Approximate values from a learned model for materials that may not exist (not first-principles results)

We ran ML-r2SCAN on Zn2InAlS5 (#157) and found that its optical dielectric constant is 5.63.